Approximate values from a learned model for materials that may not exist (not first-principles results)

TaCr2Si6 (space group P4/mmm) by ML-r²SCAN -> ratio of bulk modulus to shear modulus 1.210
PdP2O7 (space group F-43m) by ML-r²SCAN -> longitudinal speed of sound 7.17 km s⁻¹
Ca2In2Se5 (space group P-3m1) by ML-r2SCAN+rVV10 -> Debye temperature from the mean phonon frequency 275 K
SbAsO2 (space group C2) by ML-r2SCAN+rVV10 -> average acoustic velocity 2.07 km s⁻¹
copper cadmium tin sulfide (space group P-42c) by ML-r²SCAN -> Young's modulus E 68 GPa
tetragonal Ba2PbO4(001)/hexagonal SrIn2P2(0001) by ML-r2SCAN+rVV10 with HSE06 band edges -> conduction band step from SrIn2P2 to Ba2PbO4 -0.96 eV
Ba6TiO8 (space group Fm-3m), neutral Ti vacancy, Ti-rich limit by ML-r²SCAN -> change in net magnetic moment 1.53 μ_B
MgHf4(PO4)6 (space group R-3) by ML-r²SCAN -> position of the strongest infrared absorption band 996 cm^-1